* In₄Se₃S₃ (space group I4̄m2): ML-r²SCAN+rVV10 shear modulus of elasticity 19 GPa
* Ga₄SiO₈ (space group C2/m), Cl substituting for O, at the allowed chemical potentials that minimize its formation energy: ML-r²SCAN with HSE06 band edges (remark: further charges may be stable) midgap formation energy 1.0 eV
* Mg3W4Si4 (space group I-43m): ML-r2SCAN predicted electronic band gap 0.0 eV
* Cs₂ZnMo₂O₈(001) slab (space group P4̄): ML-r²SCAN+rVV10 ionization energy 6.2 eV
* Mo₂Co₉Mn (space group P4/mmm), neutral missing Co atom, at the Co-rich extreme: ML-r2SCAN ΔE_f 1.7 eV
* a-Se₆₁As₂₈S₁₁: an ML model of a learned potential mass density (ρ) 4.0 g cm⁻³
* BeHg₃Se₄ (space group P4̄3m), Li substituting for Be: ML-HSE06 (remark: further charges may be stable) (0/1-) CTL above the VBM 0.0 eV
* NiSO₄(100) slab (space group Pnma), from the bulk band edges: ML-HSE06 ionization energy 9.8 eV